1. Sr2CaSnO (space group No. 123): ML-HSE06 hybrid DFT predicted band gap 0.00 eV
2. BaRaUTeS6 (space group No. 1): ML-HSE06 hybrid DFT predicted band gap 1.70 eV
3. NaAgO2 (space group No. 14): ML-HSE06 hybrid DFT predicted band gap 2.27 eV
4. Li6O2(O2) (space group No. 151): ML-G0W0 with spin-orbit coupling predicted band gap 6.94 eV
5. C3HO6Dy (space group Pnma): ML-HSE06 hybrid DFT (remark: 4f levels left out) predicted band gap 5.06 eV
6. SnTaO2N (space group No. 2): ML-HSE06 hybrid DFT predicted band gap 2.09 eV
7. IrP3S9 (space group No. 2): ML-HSE06 hybrid DFT predicted band gap 2.51 eV
8. BaCaSbF (space group No. 14): ML-HSE06+D3 predicted band gap 1.87 eV
9. KSnF5 (space group No. 123): ML-HSE06 hybrid DFT predicted band gap 6.91 eV
10. Li2BeSiSe4 (space group I-4): ML-HSE06 hybrid DFT predicted band gap 3.55 eV
11. C7H10NO6P (space group P-1): ML-HSE06 hybrid DFT predicted band gap 4.38 eV
12. In3Ga9Sb4As8 (space group P2/m): ML-HSE06 hybrid DFT predicted band gap 0.50 eV
13. Na2HfI6 (space group No. 136): ML-HSEsol predicted band gap 2.95 eV
14. Sb2InSe4 (space group R32): ML-HSE06 hybrid DFT predicted band gap 0.00 eV
15. NaLi3YVN4 (space group No. 13): ML-HSE06 hybrid DFT predicted band gap 3.14 eV
16. TmScRh2Te2 (space group No. 122): ML-HSE06 hybrid DFT (remark: 4f levels left out) predicted band gap 0.85 eV
17. K2Sr2Th3H2N12 (space group P-1): ML-HSE06 hybrid DFT predicted band gap 1.53 eV
18. Tm2HgSe4 (space group Pnma): ML-HSE06 hybrid DFT (remark: 4f levels left out) predicted band gap 2.12 eV
19. Eu2GeMoO8 (space group I-4): ML-HSE06 hybrid DFT predicted band gap 2.86 eV
20. MgZr5Sb3 (space group No. 193): ML-HSE06 hybrid DFT predicted band gap 0.00 eV
21. Li2CaLuBaGaN4 (space group No. 11): ML-HSE06 hybrid DFT predicted band gap 2.27 eV
22. La6CuAgS10 (space group No. 62): ML-HSE06 hybrid DFT predicted band gap 1.76 eV
23. SrCaU2O8 (space group No. 10): ML-HSE06 hybrid DFT predicted band gap 3.48 eV
24. PdNpBiO6 (space group No. 163): ML-HSE06 hybrid DFT predicted band gap 2.02 eV
25. NaHg2GaF8 (space group No. 10): ML-HSE06 hybrid DFT predicted band gap 3.92 eV
26. C20H32NiN10O8 (space group P-1): ML-HSE06 hybrid DFT predicted band gap 4.07 eV
27. SrGaIn4Sb8(SbH)·H2Sb (space group No. 15): ML-HSE06 hybrid DFT predicted band gap 0.98 eV
28. NaGeSi2As3 (space group No. 82): ML-HSE06 hybrid DFT predicted band gap 1.59 eV
29. LaGd7Ni8Ag8F48 (space group No. 163): ML-HSE06 hybrid DFT predicted band gap 4.62 eV
30. BeSbP (space group C2/c): ML-HSE06 hybrid DFT predicted band gap 0.32 eV
31. ZrTiMoO7 (space group No. 14): ML-HSE06 hybrid DFT predicted band gap 3.87 eV
32. InNb3O9 (space group No. 15): ML-HSE06 hybrid DFT predicted band gap 5.21 eV